Machine-learning estimates, not calculations

Task: estimate the ML-estimated HSE06 result for Y on Cu's site next to a vacancy of Cu in cuprite Cu2O.
Answer: energy released by the reaction Y_Cu(+2) + v_Cu(-1) → Y_Cu–v_Cu(+1) 1.83 eV

Q: What does estimated HSE06 give for vanadium at the Si position adjacent to Ge at the C position in 4H-CSi?
A: The binding energy of the complex (isolated defects minus complex) for Ge(C)• + vanadium(Si)• -> (Ge(C)–vanadium(Si))•• is 0.58 eV.

Q: What does estimated HSE06 give for an extra, interstitial Be atom beside a B atom occupying an In site in zinc-blende InP [F-43m]?
A: The binding energy (Fermi level at the valence band's top) is 0.45 eV.

Task: estimate the ML-HSE06 result for Be on the C sublattice in the first coordination shell of Be substituting for C in diamond (C).
Answer: association energy for Be_C(0) + Be_C(0) → Be_C–Be_C(0) 4.23 eV

Task: estimate the surrogate r2SCAN result for the -3 state of the N interstitial in GeO2 (α-quartz).
Answer: migration enthalpy 1.64 eV

Task: estimate the ML-estimated HSE06 result for Ge on the Si sublattice as a nearest neighbour of Li substituting for Si in low quartz (SiO2) (remark: shallow levels aren't counted).
Answer: -2/-3 level, VBM-referenced 4.22 eV

Task: estimate the ML-predicted HSE06 result for Y on the Zr sublattice and the Ge-on-Hf substitution on neighbouring sites in Hf0.5Zr0.5O2 in hafnia's polar orthorhombic form, with Hf and Zr in alternate (001) planes.
Answer: defect-pair binding energy for Ge_Hf(0) + Y_Zr(-1) → Ge_Hf–Y_Zr(-1) 0.23 eV

Q: What does ML-r2SCAN give for Au migration by the interstitial mechanism in BN [P63/mmc] (hexagonal, charge 0)?
A: The migration enthalpy is 0.19 eV.

Q: What does ML-estimated HSE06 give for fluorine on the oxygen site next to a Fe_i interstitial in polar orthorhombic HfO2?
A: The binding energy associated with F_O(+1) + Fe_i(0) → F_O–Fe_i(+1) is 0.17 eV.

Q: What does ML-estimated HSE06 give for a complex of a C atom occupying a N site and F replacing a N atom in wurtzite GaN?
A: The stabilization energy of the pair in C_N(-1) + F_N(+2) → C_N–F_N(+1) is 1.12 eV.

Task: estimate the estimated HSE06 result for N on O's site next to Se on O's site in bixbyite In2O3 [Ia-3].
Answer: binding energy (positive if they attract) (N_O(+2) + Se_O(+2) → N_O–Se_O(+4)) 0.33 eV

Task: estimate the ML-estimated HSE06 result for the Be-on-La substitution with interstitial Ni as its nearest neighbour in hexagonal La2O3 [P-3m1] (remark: shallow levels aren't counted).
Answer: +3/+2 thermodynamic level (from VBM) 0.73 eV

Task: estimate the estimated HSE06 result for P on Ga's site next to Sn on Ga's site in β-Ga2O3.
Answer: binding energy of the complex formed via P_Ga(+2) + Sn_Ga(+1) → P_Ga–Sn_Ga(+3) -0.62 eV

Task: estimate the estimated HSE06 result for a nearest-neighbor pair of S on the N site and Mn at an Al site in wurtzite AlN (remark: shallow levels aren't counted).
Answer: E(0/-1) − E_VBM 5.4 eV

Task: estimate the ML-estimated HSE06 result for Mn replacing a Ga atom paired with N on the As site in zinc-blende GaAs.
Answer: energy lowering upon pairing, Mn_Ga(-1) + N_As(0) → Mn_Ga–N_As(-1) 0.37 eV

Task: estimate the estimated HSE06 result for an extra Na atom between lattice sites and a single Lu atom replacing Ga on neighbouring sites in CuAu-I ordered InGaAs2 [P-4m2] (an ordered alloy).
Answer: equilibrium binding energy at the valence band's top 0.09 eV

Q: What does ML-predicted HSE06 give for the 0 state of the Sb interstitial in Al2O3 (corundum)?
A: The activation energy for migration is 1.51 eV.

Task: estimate the surrogate HSE06 result for Be on the Ga sublattice next to the In interstitial in crystalline InGaZnO4, with Ga and Zn ordered in rows.
Answer: E_B (neutral) 4.11 eV

Q: What does surrogate HSE06 give for the B_Ga-Sn_Ga complex in zinc-blende GaP [F-43m]?
A: The binding energy (positive if they attract) (B_Ga(0) + Sn_Ga(+1) → B_Ga–Sn_Ga(+1)) is 0.06 eV.

Q: What does ML-r2SCAN give for Sb interstitial carrying total charge -1 in BAs [F-43m] (zinc-blende)?
A: The energy barrier for diffusion (excluding formation) is 1.64 eV.

Q: What does ML-estimated HSE06 give for a vacancy of Si next to interstitial N in silicon?
A: The binding energy of the pair in charge state -1 is 2.76 eV.

Q: What does estimated HSE06 give for one Ca atom in place of a host Si atom with Al on the Si sublattice as its nearest neighbour in orthorhombic Si2N2O (remark: shallow levels aren't counted)?
A: The transition level above valence band (0/-1) is 1.42 eV.

Q: What does surrogate HSE06 give for interstitial Cu next to interstitial F in zinc-blende SiGe (an ordered alloy) (remark: shallow levels aren't counted)?
A: The transition level for +2/0 relative to the VBM is 0.04 eV.

Task: estimate the estimated HSE06 result for the C_Se-N_i complex in bulk 2H-WSe2.
Answer: binding energy of the pair in charge state 0 2.49 eV

Q: What does surrogate r2SCAN give for I(Si) diffusing via V(Si) in fluorite-type CoSi2?
A: The migration barrier is 2.05 eV.

Task: estimate the estimated HSE06 result for a nearest-neighbor pair of a F_i interstitial and a B_Sr substitution in tetragonal SrTiO3.
Answer: binding energy (positive if they attract) (B_Sr(+1) + F_i(+1) → B_Sr–F_i(+2)) 0.67 eV

Q: What does ML-r2SCAN give for Sn interstitial in charge state +2 in GaSb (zinc-blende)?
A: The migration barrier is 1.14 eV.

Task: estimate the estimated r2SCAN result for interstitial Pd diffusion in ZrO2 [P21/c] (monoclinic, charge +3).
Answer: activation energy for migration 3.28 eV

Q: What does ML-estimated HSE06 give for a nearest-neighbor pair of tellurium in place of one oxygen atom and substitutional magnesium on the oxygen sublattice in B1 MgO (remark: shallow levels aren't counted)?
A: The distance of the +2/0 level below the conduction band is 2.58 eV.

Q: What does estimated HSE06 give for the Mg_Be substitutional defect in the first coordination shell of Ag occupying one Be site in wurtzite BeO [P63mc]?
A: The binding energy of the neutral pair is 0.22 eV.

Q: What does ML-estimated r2SCAN give for the 0 state of the Fe interstitial in YOF [R-3m] (rhombohedral)?
A: The hopping barrier for long-range diffusion is 1.72 eV.

Q: What does ML-estimated r2SCAN give for the interstitial O atom in charge state -2 in Ge [Fd-3m] (diamond-cubic)?
A: The diffusion barrier is 1.37 eV.